Estimates for ideal, clean interfaces

{"compound": "β-TeO3(01-12) covered by cubic BAs(110)", "method": "ML-r²SCAN+rVV10", "work of separation [J/m²]": 3.31}
{"compound": "cubic HfO2(110) covered by tetragonal FeNi(001)", "method": "ML-r²SCAN+rVV10", "remark": "this method failed a lab check: work of separation", "work of separation [J/m²]": 2.1}
{"compound": "cubic SrTiO3(100) covered by face-centered cubic Ac(100)", "method": "ML-r²SCAN+rVV10", "remark": "this method failed a lab check: work of separation", "work of separation [J/m²]": 2.69}
{"compound": "scheelite-type CaWO4(001) covered by B1 KF(100)", "method": "ML-r²SCAN+rVV10", "work of separation [J/m²]": 0.6}